According to ML-r²SCAN with HSE06 band edges, V_O in orthorhombic CuMnAsO₄ (Cmcm) (growth conditions giving the lowest defect formation energy) (remark: further charges may be stable) has a defect formation energy E^f for a mid-gap Fermi level of 1.10 eV. At the ML-r²SCAN+rVV10 with HSE06 band edges level, S_Cl in monoclinic NbSeCl₃ (P2/c) (growth conditions giving the lowest defect formation energy) (remark: further charges may be stable) shows a defect formation energy E^f for a mid-gap Fermi level of 0.76 eV. At the ML-HSE level, amorphous Si₀.₉₅Y₀.₀₅O₁.₉₈ (remark: a learned potential made the glass) shows a predicted band gap Eg including band-tail states of 6.26 eV. At the ML-r²SCAN with HSE06 band edges level, Mg_Ga in monoclinic gallia (Ga₂O₃) (C2/m) (growth conditions giving the lowest defect formation energy) (remark: further charges may be stable) shows a defect formation energy E^f for a mid-gap Fermi level of 1.07 eV. According to ML-r²SCAN+rVV10, a film of Si(100) (Fd3̄m) on AlN(101̄0) (P6₃mc) (remark: this method failed a lab check) has an interface separation energy of 2.25 J/m^2. According to ML-r²SCAN+rVV10, amorphous Ti₀.₅₄Ta₀.₃₁Pb₀.₁₅O₂ (remark: a learned potential made the glass) has a ΔEf of -3.02 eV per atom. According to ML-r²SCAN, trigonal Cs₂Th₂SiCl₃ (P3̄) has a predicted Eg of 0.00 eV. According to ML-r²SCAN, hexagonal Ca₃IrIn₃Ge₂ (P6̄2m) has a modulus of rigidity of 37.3 GPa. According to ML-r²SCAN, Ca₀.₆₁W₀.₃₉ glass (remark: a learned potential made the glass) has a density ρ of 4.89 g/cc. At the ML-r²SCAN level, rhombohedral BaLa₂ThO₆ (R3) (T = 300 K) shows an isotopically pure lattice thermal conductivity of 3.7 W/m-K. At the ML-HSE level, KMgAlF6 (Imma) shows a predicted Eg of 9.22 eV. At the ML-r²SCAN level, a rhombohedral CdScAsS(112̄0) slab (R3m) shows an ionization energy of 4.96 eV. At the ML-r²SCAN with hybrid band edges level, a Ge channel with an a-Ca₂Tm₂O₅ dielectric (remark: a learned potential made the glass; this method failed a lab check; 4f levels left out) shows a CBO (Ca₂Tm₂O₅ relative to Ge) of 2.46 eV. At the ML-r²SCAN+rVV10 level, orthorhombic Si₈H₈Cl₄N₄Se (Cmce) shows a CBM effective mass of 1.69 m_e. According to ML-r²SCAN, As and S on each other's sites in AgAsS3 (P42/mnm) (charge: 0) has an energy cost of swapping two nearby atoms of 1.94 eV. According to ML-r²SCAN, a cubic CaLu₂O₄(110) slab (Fd3̄m) has a γ_surf of 1.52 J/m^2. According to ML-r²SCAN+rVV10, rhombohedral Cs₃Ba₃Ag₃Te₁₀Au₄ (R3̄) has a ΔEf of -0.86 eV per atom. At the ML-r²SCAN level, the Sn–P exchange defect in orthorhombic Ca₅Sn₂P₆ (Pbam) (charge: 0) shows an energy cost of swapping two nearby atoms of 1.78 eV. At the ML-r²SCAN+rVV10 with HSE06 band edges level, P6322 Ni3N(0001) on P63cm GdInO3(11-20) (remark: this method failed a lab check; 4f levels left out) shows an n-type Schottky barrier of 0.52 eV. According to ML-r²SCAN, NbVIrAs6 (Pbam) has a predicted Eg of 0.00 eV. At the ML-r²SCAN+rVV10 level, monolayer InSe on Re(10-10) shows a work of separation without relaxation of 4.04 J/m^2. At the ML-HSE level, monoclinic Fr₂K₅O₂Br₃ (C2/c) shows a predicted Eg of 2.13 eV. At the ML-r²SCAN+rVV10 level, amorphous Hf₀.₄₇Zr₀.₄₂Nb₀.₁₁O₂.₀₅ (remark: a learned potential made the glass) shows an elastic modulus of 138 GPa. According to ML-r²SCAN+rVV10 with HSE06 band edges, Fm-3m SrO(100) on I41/amd TiO2(101) has a VBO (SrO relative to TiO₂) of 2.06 eV.